Neural-network predictions for possibly hypothetical materials (not calculations).

We ran an ML model of a dielectric-dependent hybrid with spin–orbit coupling on the interface of β-Al0.75In0.5Ga0.75O3 with β-Al0.25In0.25Ga1.5O3, pseudomorphic on β-Ga2O3(010) (remark: this method failed a lab check) and found that its hole barrier from the first layer into the second is 0.03 eV.
We ran an ML model of a dielectric-dependent hybrid with spin–orbit coupling on the interface of β-AlGaO3 with β-(Al0.75Ga0.25)2O3, pseudomorphic on β-Al0.5In0.25Ga1.25O3(−201) (remark: this method failed a lab check) and found that its hole barrier from the first layer into the second is 0.19 eV.
When the interface of β-(In0.125Ga0.875)2O3 with β-AlIn0.5Ga0.5O3, pseudomorphic on β-Al0.75Ga1.25O3(001) is calculated with an ML model of a dielectric-dependent hybrid with spin–orbit coupling (remark: this method failed a lab check), the hole barrier from the first layer into the second is -0.05 eV.
When the interface of β-Al0.75In0.25GaO3 with β-(Al0.375Ga0.625)2O3, pseudomorphic on β-Al0.5In0.25Ga1.25O3(001) is calculated with an ML model of a dielectric-dependent hybrid with spin–orbit coupling (remark: this method failed a lab check), the hole barrier from the first layer into the second is 0.01 eV.
We ran an ML model of a dielectric-dependent hybrid with spin–orbit coupling on BaTiO3/Sr0.5Pb0.5Sn0.5Ti0.5O3 on SrHfO3(001) (remark: this method failed a lab check) and found that its hole barrier from the first layer into the second is -0.32 eV.
We ran an ML model of a dielectric-dependent hybrid with spin–orbit coupling on SrSnO3/LaGa0.25Sc0.75O3 on Ba0.5Ca0.5Zr0.25Hf0.75O3(001) (remark: this method failed a lab check) and found that its hole barrier from the first layer into the second is -0.63 eV.
We ran an ML model of a dielectric-dependent hybrid with spin–orbit coupling on the interface of SrHfO3 with AgNb0.75Sb0.25O3, pseudomorphic on SrHf0.25Ge0.75O3(001) (remark: this method failed a lab check) and found that its hole barrier from the first layer into the second is -0.98 eV.
We ran an ML model of a dielectric-dependent hybrid with spin–orbit coupling on the interface of AgNbO3 with AgTaO3, pseudomorphic on SrSnO3(001) (remark: this method failed a lab check) and found that its hole barrier from the first layer into the second is 0.25 eV.